Compound; Symmetry; Functional; Highest lattice vibrational frequency [1/cm]
rhombohedral Mg2MnSnO6; No. 146; ML-r2SCAN; 731